Estimated by a model fitted to DFT

- Zr3GeO8(001) (I-42m)/TaON(11-1) (P21/c) stack: ML-r2SCAN+rVV10 work of separation per unit area 2.29 J/m2
- Pd(111) on IrO2(100) (rutile structure): ML-r2SCAN+rVV10 (remark: this method has passed no lab check, and failed one on pairs that react) interface separation energy 2.36 J/m2
- SiSe2(110) (Ibam)/CdCN2(01-12) (R-3m) stack: ML-r2SCAN+rVV10 work of separation per unit area 0.26 J/m2
- NbN(10-10) (P-6m2)/Ti3Al(20-21) (P63/mmc) stack: ML-r2SCAN+rVV10 work of separation per unit area 4.21 J/m2
- Cu(110) (Fm-3m)/BaTiO3(110) (P4mm) stack: ML-r2SCAN+rVV10 (remark: this method failed a lab check: work of separation) work of separation per unit area 1.08 J/m2
- Ag(100) (Fm-3m)/Hg3S2Cl2(100) (I213) stack: ML-r2SCAN+rVV10 (remark: this method failed a lab check: work of separation) work of separation per unit area 1.19 J/m2
- Ni3B(010) (Pnma)/Ni2In3(0001) (P-3m1) stack: ML-r2SCAN+rVV10 work of separation per unit area 3.24 J/m2
- P-43m Cu3VSe4(100) on F-43m VFeSb(100): ML-r2SCAN+rVV10 work of separation per unit area 1.9 J/m2
- Hf5Te4(110) (I4/m)/Nb3Si2(111) (P4/mbm) stack: ML-r2SCAN+rVV10 work of separation per unit area 2.28 J/m2
- MoO2(−101) covered by Co(0001): ML-r2SCAN+rVV10 (remark: this method has passed no lab check, and failed one on pairs that react) interface separation energy 1.96 J/m2
- ZrSiS(001) (P4/nmm)/Ir2P(111) (Fm-3m) stack: ML-r2SCAN+rVV10 work of separation per unit area 1.59 J/m2
- NbN(10-10) (P-6m2)/Ca3WO6(001) (P21/c) stack: ML-r2SCAN+rVV10 (remark: this method failed a lab check: work of separation) work of separation per unit area 1.8 J/m2
- PtGe2(010) (Pnnm)/LiPd(10-11) (P-6m2) stack: ML-r2SCAN+rVV10 work of separation per unit area 2.37 J/m2
- PtSn2(110) (Fm-3m)/Ta2Ni(211) (I4/mcm) stack: ML-r2SCAN+rVV10 work of separation per unit area 2.97 J/m2
- C2/m NbSb2(20-1) on Pnma PbCl2(001): ML-r2SCAN+rVV10 (remark: this method failed a lab check: work of separation) work of separation per unit area 0.42 J/m2
- TiSe2(0001) (P-3m1)/Ti3AlC(111) (Pm-3m) stack: ML-r2SCAN+rVV10 work of separation per unit area 2.18 J/m2
- Pnma SrCaSi(100) on R-3c Ga2O3(10-11): ML-r2SCAN+rVV10 work of separation per unit area 2.37 J/m2
- Pa-3 PtP2(100) on Fd-3m ZnGa2O4(100): ML-r2SCAN+rVV10 work of separation per unit area 2.41 J/m2
- Pnma CaTiO3(010) on I4/mmm Sr2ZnN2(001): ML-r2SCAN+rVV10 work of separation per unit area 3.04 J/m2
- Si-terminated Mo5Si3(110) covered by Ga(010): ML-r2SCAN+rVV10 (remark: this method has passed no lab check, and failed one on pairs that react) interface separation energy 1.96 J/m2
- Ti(10-11) (P63/mmc)/InBr(010) (Cmcm) stack: ML-r2SCAN+rVV10 (remark: this method failed a lab check: work of separation) work of separation per unit area 1.68 J/m2
- P-3m1 HfTe2(0001) on Fm-3m Rh(100): ML-r2SCAN+rVV10 work of separation per unit area 1.68 J/m2
- P63/mmc Zn(0001) on Pm-3m HfRu(100): ML-r2SCAN+rVV10 work of separation per unit area 3.66 J/m2
- LiGa(111) (Fd-3m)/Si(100) (Fd-3m) stack: ML-r2SCAN+rVV10 (remark: this method failed a lab check: work of separation) work of separation per unit area 1.7 J/m2
- MoS2(0001) (P63/mmc)/Bi12SiO20(110) (I23) stack: ML-r2SCAN+rVV10 work of separation per unit area 0.28 J/m2
- VH2(111) (Fm-3m)/YNi2(111) (Fd-3m) stack: ML-r2SCAN+rVV10 work of separation per unit area 2.66 J/m2
- ZrS(001) (P4/nmm)/Gd2BiO2(101) (I4/mmm) stack: ML-r2SCAN+rVV10 work of separation per unit area 0.93 J/m2
- Zr5Ge3(0001) (P63/mcm)/Th2N2Te(101) (I4/mmm) stack: ML-r2SCAN+rVV10 (remark: this method failed a lab check: work of separation) work of separation per unit area 1.91 J/m2
- TiN(100) (Fm-3m)/Ag4SiO4(101) (P42/n) stack: ML-r2SCAN+rVV10 (remark: this method failed a lab check: work of separation) work of separation per unit area 1.83 J/m2
- WN(10-10) (P-6m2)/ZnGa2Se4(001) (I-4) stack: ML-r2SCAN+rVV10 (remark: this method failed a lab check: work of separation) work of separation per unit area 0.67 J/m2
- I4/mmm Pr2O2Te(103) on F-43m ZnTe(110): ML-r2SCAN+rVV10 work of separation per unit area 0.52 J/m2
- Cu3Au(100) (Pm-3m)/ZrO2(001) (P42/nmc) stack: ML-r2SCAN+rVV10 (remark: this method failed a lab check: work of separation) work of separation per unit area 1.23 J/m2